{"compound": "Pb in Ti at 750 K", "method": "ML-r²SCAN", "free energy of segregation to grain boundaries [eV]": -0.34}
{"compound": "Bi2GeSe5", "space_group": "C2/c", "method": "ML-r²SCAN", "mean electron mass [electron masses]": 0.39}
{"compound": "KNb0.25Sb0.75O3/PbTiO3 heterojunction, (001) orientation, at the in-plane lattice constant of SrTiO3", "method": "an ML model of a dielectric-dependent hybrid + spin-orbit coupling", "remark": "this method failed a lab check", "hole barrier from the first layer into the second [eV]": -1.76}
{"compound": "Mg3Cr4FeO16", "space_group": "P-1", "method": "ML-HSE06", "estimated band gap [eV]": 1.56}